Estimated by a model fitted to DFT

4H-SiC, indium substituting for carbon next to an extra, interstitial beryllium atom by surrogate HSE06 (remark: shallow levels aren't counted) => +1/-1 thermodynamic level (from VBM) 2.76 eV
monoclinic ZrO2, missing O atom next to a Li interstitial by ML-estimated HSE06 (remark: shallow levels aren't counted) => transition level above valence band (0/-1) 5.04 eV
monoclinic HfO2, nearest-neighbor pair of a Cu_i interstitial and substitutional tantalum on the hafnium sublattice by ML-predicted HSE06 (remark: shallow levels aren't counted) => +1/0 thermodynamic level (from VBM) 4.68 eV
alpha-Al2O3 (R-3c), interstitial C beside Zn in place of one Al atom by estimated HSE06 (remark: shallow levels aren't counted) => ε(-2/-3) referenced to the valence band edge 5.95 eV